Machine-learning estimates, not calculations

| compound | theory | remark | work of separation per unit area [J m-2] |
|---|---|---|---|
| CaAg (010) (Cmcm) on top of La2O3 (0001) (P-3m1) | estimated r²SCAN+rVV10 | this method failed a lab check: work of separation | 0.84 |